Compound; Symmetry; Case; Theory; Remark; (+/0) CTL above the VBM [eV]
MgZnO2; P3m1; F on O's site; ML-HSE06; further charges may be stable; 3.50